Machine-learning estimates (not first-principles results).

Calculations on Y2O3–Al2O3–La2O3 glass (50 mol% Y2O3, 29 mol% Al2O3, 21 mol% La2O3) with ML-r2SCAN+rVV10 (remark: a learned potential made the glass) yield a Young's modulus of 105 GPa. Calculations on Al0.89La0.11O0.4N0.74 glass with ML-r2SCAN+rVV10 (remark: a learned potential made the glass) yield a Young's modulus of 181 GPa. With ML-r2SCAN+rVV10, we obtain for Sb10Te62S28 glass (at.%) (remark: a learned potential made the glass) a Young's modulus of 18.8 GPa. With ML-r2SCAN+rVV10, we obtain for W36B33Te31 glass (at.%) (remark: a learned potential made the glass) a Young's modulus of 76 GPa. With ML-r2SCAN+rVV10, we obtain for (SiO2)0.815(SnO2)0.127(Nb2O5)0.058 glass (remark: a learned potential made the glass) a Young's modulus of 63 GPa. Calculations on Hf0.77Si0.15Al0.08O0.78N0.78 glass with ML-r2SCAN+rVV10 (remark: a learned potential made the glass) yield a Young's modulus of 163 GPa. Calculations on (HfO2)0.624(Al2O3)0.176(MgO)0.2 glass with ML-r2SCAN+rVV10 (remark: a learned potential made the glass) yield a Young's modulus of 149 GPa. With ML-r2SCAN+rVV10, we obtain for Si0.51Y0.25La0.18Zr0.06O1.09N0.47 glass (remark: a learned potential made the glass) a Young's modulus of 106 GPa.